A fitted model's guesses for known or invented materials:

Calculations on a (100) slab of Ca12SiB4C4N2 in Cmm2 with ML-r2SCAN yield a surface energy per unit area of 0.62 J/m2.

Calculations on a (01-12) slab of Sc3Zr4TaN8 in R-3m with ML-r2SCAN yield a surface energy per unit area of 1.56 J/m2.